Rough figures, taken from calculations and perturbed at random

Formula & Space group & System & Theory & Remark & Result \\
\hline
4H-carborundum & - & (S_C + O_i) complex & approximate HSE & - & binding energy Eb (neutral defects, > 0 is attractive) 2.39 eV \\
hexagonal lanthanum sesquioxide & P-3m1, no. 164 & (Zr_La + Va_La) complex & approximate HSE & the host may rearrange around Zr_La–v_La(0); a level of Zr_La(0) may be missing; the host may rearrange around v_La(0) & binding energy Eb (neutral defects, > 0 is attractive) 4.49 eV \\
zincite (zinc monoxide) & - & (Sn_Zn + Va_O) complex & approximate HSE & - & binding energy Eb (neutral defects, > 0 is attractive) 0.84 eV \\
CuAu-I ordered In0.5Ga0.5As & P-4m2, no. 115 & (Si_Ga + Va_As) complex, an ordered alloy & approximate HSE & - & binding energy Eb (Fermi energy at the valence band edge, > 0 is attractive) -0.77 eV \\
wurtzite gallium mononitride & - & (Ge_Ga + Li_Ga) complex & approximate HSE & - & binding energy Eb ((Ge_Ga–Li_Ga)• from Ge_Ga• + Li_Ga×, > 0 is attractive) 0.3 eV \\
sinoite (disilicon dinitride oxide) & - & (B_Si + F_O) complex & approximate HSE & B_Si–F_O(-2) is lower with its parts further apart; the host may rearrange around B_Si–F_O(-2) & binding energy Eb ((B_Si–F_O)′′ from B_Si′ + F_O′, > 0 is attractive) -1.45 eV \\
HfZrO4 & Pc & La on Zr's site next to Sc on Hf's site, an ordered alloy & approximate HSE & the host may rearrange around La_Zr–Sc_Hf(+1); the host may rearrange around La_Zr(+1) & binding energy Eb ((La_Zr–Sc_Hf)• from La_Zr• + Sc_Hf×, > 0 is attractive) 1.28 eV \\
bixbyite yttrium sesquioxide & - & (Hf_Y + Zr_Y) complex & approximate HSE & - & binding energy Eb (Fermi level at the host's own trapped hole's level, > 0 is attractive) -0.3 eV \\
α-aluminum(III) oxide & R-3c, no. 167 & (Zn_Al + Va_Al) complex & approximate HSE & Zn_Al–v_Al(+2) can rearrange into a lower defect; Zn_Al–v_Al can rearrange into a lower defect; v_Al(+3) can rearrange into a lower defect; the host may rearrange around v_Al(+3); v_Al can rearrange into a lower defect & binding energy Eb (Fermi energy at the valence band edge, > 0 is attractive) -0.91 eV \\
β-gallium sesquioxide & - & (Al_Ga + Hf_Ga) complex & approximate HSE & - & binding energy Eb (neutral defects, > 0 is attractive) 0.16 eV \\
monoclinic zirconium(IV) oxide & P2_1/c, no. 14 & (Al_Zr + Sr_Zr) complex & approximate HSE & - & binding energy Eb ((Al_Zr–Sr_Zr)′′′ from Al_Zr′ + Sr_Zr′′, > 0 is attractive) 0.37 eV \\
rhombohedral lanthanum aluminium oxide & R-3c, no. 167 & (Ca_La + Si_Al) complex & approximate HSE & - & binding energy Eb (Fermi energy at the conduction band edge, > 0 is attractive) -0.12 eV \\